Typical value at room temperature, ML-estimated lattice parameter a of Fd-3m Ni0.66Cu0.34Ga2O4: 8.8 Å
Per our discussion, NaBaFeF6 (P-31c) has an ML-estimated lattice constant of 0.5766 nm.
Table 1. Selected properties of P63mc SrLuCo4O7. ML-estimated in-plane lattice constant: 5.076 Å
Q: What is the ML-estimated lattice parameter a of P6/mmm CeGa2Ir3?
A: 7.3 Å.